Estimates, from a fitted model

For each compound: ML-estimated lattice constant a [nm]; ML-estimated indentation hardness [GPa]; ML-estimated bulk modulus [GPa]
Lu$_{0.61}$Yb$_{0.39}$VO$_{4}$ (I4$_{1}$/amd) 0.731 8 150
PrNbGe (P4/nmm) 0.4141 4.8 80
Ga$_{2}$Fe$_{0.16}$Cu$_{0.84}$O$_{4}$ (Fd$\bar{3}$m) 0.854 11 190
BaIn2 (P6/mmm) 0.5014 1.8 32
samarium silver telluride (SmAg₉Te₆) (I4/m, No. 87) 1.156 0.9 51
W$_{0.6}$Mo$_{0.4}$C$_{1.007}$ (P$\bar{6}$m2) 0.2899 25 390
MnCaCu$_{2}$ (Fm$\bar{3}$m) 0.674 2.8 61
Ce4Re2N (Fd-3m) 1.282 3.8 80
YAlHg (P$\bar{6}$2m) 0.707 3.8 80
Ni$_{3}$PdN (Pm$\bar{3}$m) 0.3646 4.5 200
NdCuPO (P4/nmm) 0.3870 5.4 120
BaMn$_{1.96}$Ca$_{0.04}$P$_{2}$ (I4/mmm) 0.4020 3.2 54
ErCuZnS$_{2}$ (P$\bar{3}$m1) 0.4044 3.5 76
ZrNi$_{6}$Ge$_{6}$ (P6/mmm) 0.5255 7.2 160